Surrogate-model predictions

According to estimated r2SCAN+rVV10, orthorhombic MoGe$_{2}$(001) grown on hexagonal ZnO(10$\bar{1}$0) (remark: this method failed a lab check: work of separation) has an ideal work of separation of 1.64 J/m2.
According to estimated r2SCAN+rVV10, I4/mmm In(110) on I4/mmm NbGa3(101) has an ideal work of separation of 2.01 J/m2.
At the estimated r2SCAN+rVV10 level, LaInO$_{3}$(001) covered by Y(0001) (remark: this method failed a lab check: a work of adhesion's change between two substrates) shows an ideal work of separation of 4.1 J/m2.
According to estimated r2SCAN+rVV10, B2 LiTl(100) grown on CsCl-type HoMg(100) has an ideal work of separation of 1.92 J/m2.